# ML estimates for possibly hypothetical materials

amorphous Hf58Zr29Si13 oxide
functional: ML-r2SCAN+rVV10
remark: a learned potential made the glass
density: 7.4 g/cm³

B2Bi8Ga in C2/m
functional: ML-DFT (r2SCAN)
plasma frequency: 3.6 eV

amorphous Ga11Ge24Si8Se57
functional: an ML model of a learned potential
density: 4.3 g/cm³

amorphous As73Sr27 oxide
functional: an ML model of a learned potential
density: 3.9 g/cm³